Machine-learning estimates for known or invented materials.

When a Be dopant on a Hf site in HfO2 (#14) is calculated with ML-HSE06 (remark: further charges may be stable), the acceptor ionization energy (0/-) is 1.35 eV.

We ran ML-HSE06 on a N dopant on a S site in AuZn2InS4 (#118) (remark: further charges may be stable) and found that its acceptor ionization energy (0/-) is 0.32 eV.

When a N dopant on an O site in GeO2 (#60) is calculated with ML-DD-RSH-CAM (remark: further charges may be stable), the acceptor ionization energy (0/-) is 3.94 eV.

When an O dopant on a F site in Ca2PoF2 (#139) is calculated with ML-HSE06 (remark: further charges may be stable), the acceptor ionization energy (0/-) is 0.00 eV.

We ran ML-HSE06 on interstitial N in Ba3AsN (P63/mmc) (remark: further charges may be stable) and found that its acceptor ionization energy (0/-) is 0.93 eV.

When a Li dopant on a Mg site in CaMgSi (#62) is calculated with ML-DD-RSH-CAM (remark: further charges may be stable), the acceptor ionization energy (0/-) is 0.00 eV.

We ran ML-r²SCAN with HSE06 band edges on a Li dopant on a Zn site in ZnMo2O7 (#4) (remark: further charges may be stable) and found that its acceptor ionization energy (0/-) is 1.38 eV.

When a Sb dopant on a Se site in Na2SeO4 (#14) is calculated with ML-r²SCAN+rVV10 with HSE06 band edges (remark: further charges may be stable), the acceptor ionization energy (0/-) is 2.90 eV.

We ran ML-r²SCAN+rVV10 with HSE06 band edges on an As dopant on a S site in PtS2 (#160) (remark: further charges may be stable) and found that its acceptor ionization energy (0/-) is 0.38 eV.

We ran ML-DD-RSH-CAM on H on O's site in La2Pd2O5 (P42/m) (remark: further charges may be stable) and found that its acceptor ionization energy (0/-) is 2.69 eV.

When an As dopant on a Si site in La3CuSiSe7 (#173) is calculated with ML-HSE06 (remark: further charges may be stable), the acceptor ionization energy (0/-) is 1.54 eV.

We ran ML-HSE06 on Li on Mg's site in MgGeSb2 (I-42d) (remark: further charges may be stable) and found that its acceptor ionization energy (0/-) is 0.01 eV.

When Cu on Mg's site in Mg2SiSe4 (Pnma) is calculated with ML-HSE06 (remark: further charges may be stable), the acceptor ionization energy (0/-) is 1.17 eV.

When a N dopant on an O site in NASICON-type SrZr4(PO4)6 is calculated with ML-HSE06 (remark: further charges may be stable), the acceptor ionization energy (0/-) is 2.61 eV.

When Si on P's site in Zn2AsP (Pca21) is calculated with ML-DD-RSH-CAM (remark: further charges may be stable), the acceptor ionization energy (0/-) is 0.00 eV.

We ran ML-DD-RSH-CAM on a N dopant on a Se site in Cu2AlBSe4 (#82) (remark: further charges may be stable) and found that its acceptor ionization energy (0/-) is 0.46 eV.

We ran ML-DD-RSH-CAM on a N dopant on an O site in Ba2PmNbO6 (#225) (remark: further charges may be stable; 4f levels left out) and found that its acceptor ionization energy (0/-) is 2.64 eV.

When a Ni dopant on a Ga site in BaGa2Ge2O8 (#14) is calculated with ML-r²SCAN with HSE06 band edges (remark: further charges may be stable), the acceptor ionization energy (0/-) is 3.15 eV.

When a Mg dopant on an Y site in YGaO3 (#62) is calculated with ML-DD-RSH-CAM (remark: further charges may be stable), the acceptor ionization energy (0/-) is 1.74 eV.

We ran ML-r²SCAN+rVV10 with HSE06 band edges on a Co dopant on a Zn site in Cd2ZnTe3 (#9) (remark: further charges may be stable) and found that its acceptor ionization energy (0/-) is 1.51 eV.

When a Se dopant on a P site in IrP3 (#204) is calculated with ML-HSE06 (remark: further charges may be stable), the acceptor ionization energy (0/-) is 0.17 eV.

When the Sr vacancy in SrCuTaS4 (#11) is calculated with ML-HSE06 (remark: further charges may be stable), the acceptor ionization energy (0/-) is 0.52 eV.

We ran ML-r²SCAN with HSE06 band edges on a Ge dopant on a Se site in IrSbSe (#198) (remark: further charges may be stable) and found that its acceptor ionization energy (0/-) is 0.53 eV.

We ran ML-r²SCAN+rVV10 with HSE06 band edges on N on Te's site in Cd3TeS2 (Fdd2) (remark: further charges may be stable) and found that its acceptor ionization energy (0/-) is 0.14 eV.

We ran ML-r²SCAN with HSE06 band edges on a Si dopant on an Al site in Al4GeO8 (#12) (remark: further charges may be stable) and found that its acceptor ionization energy (0/-) is 5.63 eV.

When a Ge dopant on a P site in Cu4SnP10 (#160) is calculated with ML-HSE06 (remark: further charges may be stable), the acceptor ionization energy (0/-) is 0.05 eV.

We ran ML-r²SCAN with HSE06 band edges on an Al dopant on a Si site in Co2Si3 (#60) (remark: further charges may be stable) and found that its acceptor ionization energy (0/-) is 0.04 eV.

When a N dopant on an O site in Na4FeO4 (#2) is calculated with ML-r²SCAN with HSE06 band edges (remark: further charges may be stable), the acceptor ionization energy (0/-) is 2.30 eV.

When a Ge dopant on an As site in As2S3 (#14) is calculated with ML-HSE06 (remark: further charges may be stable), the acceptor ionization energy (0/-) is 1.11 eV.

We ran ML-r²SCAN with HSE06 band edges on Ta on Ga's site in Ga3AlP4 (P-43m) (remark: further charges may be stable) and found that its acceptor ionization energy (0/-) is 2.04 eV.

We ran ML-HSE06 on O on Al's site in Ag2Al2SeO3 (C2) (remark: further charges may be stable) and found that its acceptor ionization energy (0/-) is 1.33 eV.

When a Ni-on-Ga antisite defect in AgNi2GaSe4 (#31) is calculated with ML-r²SCAN with HSE06 band edges (remark: further charges may be stable), the acceptor ionization energy (0/-) is 0.65 eV.